Output of a DFT surrogate for real and hypothetical materials (not simulated directly):

formula	space group	functional	estimated band gap [eV]
TlGaO2(OH)2	Cm	ML-hybrid DFT (HSE06)	2.60
Be₃FeCuO₅	P1̄	ML-HSEsol	2.48
Li₄MnW₃O₁₂	P1	ML-hybrid DFT (HSE06)	2.95
SrSc(BO3)2	R-3	ML-hybrid DFT (HSE06)	0.00
LiBi₄GaO₈	Cmmm	ML-hybrid DFT (HSE06)	2.27
C₂₆H₁₆F₈P₂	P1̄	ML-hybrid DFT (HSE06)	4.00
Mg₃Be₁₄Zn₃H₄₀	P2₁	ML-GW (G0W0@r2SCAN)	7.08
Sc₃IrAg₂	P3̄m1	ML-hybrid DFT (HSE06)	0.00